crystal	symmetry	theory	elastic constant (C13) [GPa]
Sr2Ag2Sn3	C2/m	ML-r2SCAN	31
tetragonal Mg4Si3Ag8GeSe4S12	#129	ML-r2SCAN	44
HfO4Zn	C2/m	ML-r2SCAN	116
NiAl2Se4	P-3m1	ML-r2SCAN+rVV10	15
orthorhombic manganese aluminum iron oxide Mn2Al2Fe2O9	#20	ML-r2SCAN+U	135
monoclinic scandium iridium gold fluoride Sc4Ir5Au11F4	#8	ML-r2SCAN	109
tetragonal intermetallic LaMg2AgGa	#107	ML-r2SCAN	50
tetragonal intermetallic Ti8Co3Pt	#123	ML-r2SCAN	111
orthorhombic intermetallic Sr2RhPtGa4	#38	ML-r2SCAN	35
tetragonal intermetallic Sc3Al4ZnCu16	#139	ML-r2SCAN	99
CaLa5	C2/m	ML-r2SCAN	9
tetragonal radium zirconium tungsten oxide Ra2ZrWO6	#139	ML-r2SCAN+U	94
CaScAu4Ga2	R-3m	ML-r2SCAN	64
LiPSe2	P212121	ML-r2SCAN+rVV10	12
Mg4Au5In	P4/mmm	ML-r2SCAN	83
ZrTa11MnAl6	P21/m	ML-r2SCAN	103
tetragonal Mn7GeO12	#142	ML-r2SCAN+U	130
tetragonal intermetallic MnNiCu2	#119	ML-r2SCAN	133
rhombohedral intermetallic ZrPd12Au6	#148	ML-r2SCAN	141
tetragonal intermetallic Ti4CoPd13Au9	#123	ML-r2SCAN	151
CaLa4Se5	C2/m	ML-r2SCAN+rVV10	51
SrSc4S5	C2/m	ML-r2SCAN	60
tetragonal zirconium cobalt tantalum oxide ZrCoTaO6	#102	ML-r2SCAN+U	160
tetragonal hafnium cobalt nitride Hf10CoN7	#81	ML-r2SCAN	139
orthorhombic USb3O10	#70	ML-r2SCAN+U	99
tetragonal S5BaSn2	#140	ML-r2SCAN	21
ZnGa2SnP4	Pmn21	ML-r2SCAN+rVV10	42
CrAg2O3F20	Fdd2	ML-r2SCAN	10
tetragonal intermetallic CaGa2Ni3	#123	ML-r2SCAN	77
tetragonal Hf3Zr9Ta3S9N7	#139	ML-r2SCAN	76
Nd4Ni4In	Immm	ML-r2SCAN	62
orthorhombic intermetallic Ca2Tl	#62	ML-r2SCAN	18